ML estimates for materials that may not exist (not calculations):

According to ML-r2SCAN meta-GGA, Ga₃Sr₃N₅ [P1̄] has an electronic permittivity by r2SCAN of 5.57.
At the ML-r2SCAN meta-GGA level, CaTiGe2Se6 [R3] shows an electronic permittivity by r2SCAN of 8.9.
According to ML-HSE06 hybrid DFT, ordered Mg₀.₇₅Cd₀.₂₅Al₂Se₄ [P3̄m1] has an electronic permittivity of 5.45.
According to ML-r2SCAN meta-GGA, ZnSrOSe [P2₁2₁2₁] has an electronic permittivity by r2SCAN of 4.67.
According to ML-HSE06 hybrid DFT, Sc₂BaSe₄ [P2/m] has an electronic permittivity of 6.21.
According to ML-r2SCAN meta-GGA, bismuth(III) oxychloride (BiOCl) [R3̄m] has an electronic permittivity of 5.01.
At the ML-r2SCAN meta-GGA level, Zn(SH)₂·H₂S [Cc] shows an electronic permittivity by r2SCAN of 3.51.
According to ML-HSE06 hybrid DFT, BaAcMnN4 [P21/m] has an electronic permittivity of 5.62.